These calculated values have been blurred a little, so none is exact

Calculations on Li on Al's site in α-Al2O3 (space group R-3c) with approximate DFT-HSE06 yield a (0/−) acceptor level below the conduction band of 7.21 eV.

With approximate DFT-HSE06, we obtain for Lu on Hf's site next to Si on Hf's site in monoclinic HfO2 (space group P21/c) (remark: the host may rearrange around Lu_Hf–Si_Hf(+1)) a binding energy (Lu_Hf^0 + Si_Hf^+ -> (Lu_Hf–Si_Hf)^+, positive if bound) of 0.36 eV.

Calculations on a pair made of a titanium-on-silicon substitution and a chlorine-on-carbon substitution (Ti_Si–Cl_C) in 4H-silicon carbide with approximate DFT-HSE06 yield a (+/0) donor level above the valence band of 3.04 eV.

Calculations on Ca on Ga's site next to Cd on Ga's site in wurtzite GaN (space group P63mc) with approximate DFT-HSE06 yield a binding energy (EF at the CBM, positive if bound) of -0.22 eV.